{"formula": "BaCr2HSO9", "sg": "C2", "xc": "ML-r²SCAN + SOC", "valence-band spin-splitting coefficient α [eV Å]": 0.0748}
{"formula": "C17H14FCuO2Te", "sg": "P-1", "xc": "ML-r²SCAN + SOC", "valence-band spin-splitting coefficient α [eV Å]": 0.0000}
{"formula": "ThS2Br2", "sg": "C2/m", "xc": "ML-r²SCAN + SOC", "valence-band spin-splitting coefficient α [eV Å]": 0.0000}
{"formula": "magnesium pyrophosphate", "sg": "P21/c", "xc": "ML-r²SCAN + SOC", "valence-band spin-splitting coefficient α [eV Å]": 0.0000}
{"formula": "KBaNb3BP2O14", "sg": "C2/c", "xc": "ML-r²SCAN + SOC", "valence-band spin-splitting coefficient α [eV Å]": 0.0000}
{"formula": "C13H13P3N2O2", "sg": "P-1", "xc": "ML-r²SCAN + SOC", "valence-band spin-splitting coefficient α [eV Å]": 0.0000}
{"formula": "ordered K1.5Li0.5CeS3", "sg": "Cmmm", "xc": "ML-r²SCAN + SOC", "valence-band spin-splitting coefficient α [eV Å]": 0.0000}
{"formula": "ordered Cs0.5K0.5ZnP", "sg": "P-3m1", "xc": "ML-r²SCAN + SOC", "valence-band spin-splitting coefficient α [eV Å]": 0.0000}
{"formula": "K3B3Se10", "sg": "P-1", "xc": "ML-r²SCAN + SOC", "valence-band spin-splitting coefficient α [eV Å]": 0.0000}
{"formula": "ZnAl2OSe3", "sg": "P1", "xc": "ML-r²SCAN + SOC", "valence-band spin-splitting coefficient α [eV Å]": 0.1223}
{"formula": "K3Na3Np2S8", "sg": "C2/m", "xc": "ML-r²SCAN + SOC", "valence-band spin-splitting coefficient α [eV Å]": 0.0000}
{"formula": "Ba3VSb2As3O18", "sg": "P-31c", "xc": "ML-r²SCAN + SOC", "valence-band spin-splitting coefficient α [eV Å]": 0.0000}
{"formula": "Cs6Hf2Tl4Br5F12", "sg": "R-3m", "xc": "ML-r²SCAN + SOC", "valence-band spin-splitting coefficient α [eV Å]": 0.0000}
{"formula": "Ce3Si2Sb3CO18", "sg": "Pmm2", "xc": "ML-r²SCAN + SOC", "valence-band spin-splitting coefficient α [eV Å]": 0.0704}
{"formula": "CaVAsO6", "sg": "P-31c", "xc": "ML-r²SCAN + SOC", "valence-band spin-splitting coefficient α [eV Å]": 0.0000}
{"formula": "Fr3Li2ZrCl9", "sg": "P21/c", "xc": "ML-r²SCAN + SOC", "valence-band spin-splitting coefficient α [eV Å]": 0.0000}